Machine-learning estimates, not calculations

monoclinic HfO2 (P21/c), interstitial Cu atom paired with substitutional Al on the Hf site at nearest-neighbour distance; ML-estimated HSE06; pair binding energy (Al_Hf(-1) + Cu_i(+1) → Al_Hf–Cu_i(0)) 1.07 eV